Formula, Symmetry, System, Theory, Remark, Result
Ca3MnN (calcium manganese nitride), Pm-3m, -, ML-DFT-PBEsol, -, Young's modulus 80 GPa
"non-crystalline GaO (atomic ratio Ga:O = 94:6, ρ = 2.329 g/cm³)", -, -, ML-r2SCAN+rVV10, a learned potential made the glass; the potential biases the coordination, mean coordination 4.8
LaPtGa2Ge (lanthanum platinum gallium germanide), I4mm, -, ML-DFT-r2SCAN, -, interband ε2 (5 eV) 8.7
Ag3OsO6 (silver osmium oxide), R-3, "(10-11) face, from the bulk band edges", ML-r2SCAN+U, -, electron affinity 5.45 eV
CsPd2F4, C2, -, ML-r2SCAN shifted to the HSE06 gap, -, refractive index at 589 nm 2.15
KBH12C11OF4, Pca21, -, ML-r2SCAN+rVV10, -, hole mass (along c) 8.8 m_e
MgNbFeAl, F-43m, -, ML-DFT-r2SCAN, -, distance to the next conduction band 0.29 eV
Th-Fe-Co-Ir compound ThFeCo3Ir, P-6m2, -, ML-DFT-r2SCAN, -, least unscreened plasma energy over polarisations 3.12 eV